Calculated results with some random noise added

{"compound": "c-BAs", "system": "nearest-neighbor pair of beryllium on the boron site and an As_B substitution", "method": "approximate HSE06", "binding energy (positive if they attract) (As_B(+1) + Be_B(-1) → As_B–Be_B(0)) [eV]": 0.67}
{"compound": "HfZrO4", "space_group": "Pc", "system": "W substituting for Hf and the Sc_Hf substitutional defect side by side, an ordered alloy", "method": "approximate HSE06", "remark": "some electrons of Sc_Hf–W_Hf(-4) may be the host's own", "transition level above valence band (-2/-4) [eV]": 5.44}
{"compound": "β-Si3N4", "space_group": "P63/m", "system": "complex of carbon substituting for silicon and hafnium in place of one silicon atom", "method": "approximate HSE06", "remark": "some electrons of C_Si–Hf_Si(-4) may be the host's own; C_Si–Hf_Si(-4) may not be converged; C_Si(-4) can rearrange into a lower defect; some electrons of C_Si(-4) may be the host's own; C_Si(-4) may not be converged; some electrons of Hf_Si(-2) may be the host's own", "pair binding energy for a Fermi level at the conduction band's bottom [eV]": 1.12}
{"compound": "θ-Al2O3", "space_group": "C2/m", "system": "vacancy of Al next to a vacancy of O", "method": "approximate HSE06", "0/-1 level, VBM-referenced [eV]": 1.55}
{"compound": "bulk 2H-MoS2", "system": "chlorine in place of one sulfur atom next to a tungsten atom occupying a molybdenum site", "method": "approximate HSE06", "transition level above valence band (+1/0) [eV]": 0.98}
{"compound": "wurtzite ZnO", "space_group": "P63mc", "system": "Cl atom occupying an O site paired with an In atom occupying a Zn site", "method": "approximate HSE06", "pair binding energy for a Fermi level at mid-gap [eV]": -1}
{"compound": "diamond cubic Si", "system": "C on Si's site next to interstitial Ni", "method": "approximate HSE06", "binding energy (positive if they attract) (C_Si(0) + Ni_i(0) → C_Si–Ni_i(0)) [eV]": 0.1}
{"compound": "zinc-blende GaAs", "system": "Cu-on-Ga substitution adjacent to In substituting for Ga", "method": "approximate HSE06", "binding energy (positive if they attract) (Cu_Ga(0) + In_Ga(0) → Cu_Ga–In_Ga(0)) [eV]": -0.21}
{"compound": "ZrSiO4", "space_group": "I41/amd", "system": "interstitial Br diffusion, zircon-type, charge +1", "method": "approximate r2SCAN", "long-range migration barrier (along [0 0 1]) [eV]": 0.47}
{"compound": "polar orthorhombic HfO2", "system": "F occupying one O site and Sr substituting for Hf side by side", "method": "approximate HSE06", "remark": "the host may rearrange around F_O–Sr_Hf(+2); the host may rearrange around F_O–Sr_Hf(+1)", "transition level above valence band (+2/+1) [eV]": 0.37}
{"compound": "α-quartz SiO2", "space_group": "P3221", "system": "Ge substituting for Si with the Si vacancy as its nearest neighbour", "method": "approximate HSE06", "remark": "Ge_Si–v_Si(-1) may not be converged; Ge_Si–v_Si can rearrange into a lower defect", "0/-1 level relative to the VBM [eV]": 3.37}
{"compound": "zinc-blende SiGe", "space_group": "F-43m", "system": "phosphorus in place of one silicon atom next to the silicon vacancy, an ordered alloy", "method": "approximate HSE06", "remark": "P_Si–v_Si(+1) can rearrange into a lower defect; P_Si–v_Si can rearrange into a lower defect; P_Si(+1) can rearrange into a lower defect", "binding energy of the complex formed via P_Si(+1) + v_Si(0) → P_Si–v_Si(+1) [eV]": 0.29}
{"compound": "C", "space_group": "Fd-3m", "system": "interstitial H atom carrying total charge +1, diamond-cubic", "method": "approximate r2SCAN", "rate-limiting migration barrier (in all three dimensions) [eV]": 0.57}
{"compound": "HfSiO4", "space_group": "I41/amd", "system": "B_Si-P_Si complex", "method": "approximate HSE06", "remark": "some electrons of B_Si–P_Si(-4) may be the host's own; B_Si–P_Si(-4) may not be converged; some electrons of P_Si(-3) may be the host's own", "pair binding energy at total charge -4 [eV]": -0.47}
{"compound": "3C-SiC", "system": "B on Si's site next to B on Si's site", "method": "approximate HSE06", "transition level below conduction band (0/-1) [eV]": 0.96}
{"compound": "beta-Ga2O3", "space_group": "C2/m", "system": "one O atom in an interstitial position next to In substituting for Ga", "method": "approximate HSE06", "fixed-charge binding energy (q = -2) [eV]": -0.16}
{"compound": "monoclinic ZrO2", "space_group": "P21/c", "system": "nearest-neighbour configuration of one Ca atom in place of a host Zr atom and Ga substituting for Zr", "method": "approximate HSE06", "remark": "the host may rearrange around Ca_Zr–Ga_Zr(0); the host may rearrange around Ca_Zr(0)", "neutral complex dissociation energy [eV]": 0.96}
{"compound": "wurtzite AlN", "system": "Li_Al-V_N pair", "method": "approximate HSE06", "stabilization energy of the pair in Li_Al(-1) + v_N(+1) → Li_Al–v_N(0) [eV]": 2.19}
{"compound": "YF3", "space_group": "Pnma", "system": "La migration by the interstitial mechanism, orthorhombic, charge +3", "method": "approximate HSE06", "remark": "In r2SCAN a form with the displaced host atom further from the guest, or the host further rearranged, lies up to 0.4 eV below the lowest compact form", "migration enthalpy (within the (1 0 0) plane) [eV]": 1.5}
{"compound": "zinc-blende InP", "system": "C_P-P_In pair", "method": "approximate HSE06", "binding energy (Fermi level at the valence band's top) [eV]": 0.65}
{"compound": "InGaZnO4", "space_group": "P2/m", "system": "F on O's site next to Hf on In's site, an ordered alloy", "method": "approximate HSE06", "binding energy with pair and constituents neutral [eV]": 0}
{"compound": "MgO", "space_group": "Fm-3m", "system": "first-neighbour pair formed by the Ti-on-Mg substitution and B occupying one Mg site", "method": "approximate HSE06", "remark": "B_Mg–Ti_Mg can rearrange into a lower defect", "charge transition level (+1/0) below the conduction band minimum [eV]": 0.79}
{"compound": "Si2N2O", "system": "+2 state of Ta atom at an interstitial site, orthorhombic, unpaired electrons: 3", "method": "approximate r2SCAN", "migration barrier (along [0 0 1]) [eV]": 1.16}
{"compound": "bixbyite In2O3", "system": "zinc in place of one indium atom", "method": "approximate HSE06", "remark": "the host may rearrange around Zn_In(+1)", "ε(+1/0) − E_V [eV]": 0.62}